compound, method, remark, electron barrier [eV]
monolayer SnS2 on Au(111), ML-r2SCAN+rVV10 with HSE06 band edges, this method failed a lab check, 0.2
monolayer PdS2 on Cu(111), ML-r2SCAN+rVV10 with HSE06 band edges, this method failed a lab check, 0.6